Estimates, from a fitted model

RT ML-estimated bulk modulus of Cs3Tm3Sb2Se9: 52 gigapascals
Just to confirm, the room-temperature ML-estimated band gap of Gd2Cr0.85FeIn0.15O6 is 2.22 eV.
Room-temperature ML-estimated formation enthalpy of Ti0.99V0.01O2 (I41/amd, tetragonal): -3.2 eV/atom
Input parameters for Ag2CdSnTe4 (I-42m, tetragonal): ML-estimated band gap = 0.70 electron-volts
Furthermore, Rb2AgICl2 exhibits an ML-estimated band gap of 3.28 eV.
Bear in mind that ZnNi3O [Pm-3m] has an ML-estimated Debye temperature of 320 K.
As for Fe3.77Si0.23N0.86 (space group I4/mcm, tetragonal), its ML-estimated elastic modulus is 168 gigapascals.
Room-temperature ML-estimated bulk modulus K of MgRhAs: 112 GPa
Students should remember that La1.47Y0.53Zr2O7 has an ML-estimated dielectric constant of 26.3.
RT ML-estimated work function φ of La0.3Sr0.7B6: 2.42 eV
The ML-estimated band gap of HfPbSe3, for what it's worth, is 1.2 eV.
KBa2(PS3)5? ML-estimated band gap is 3.58 eV.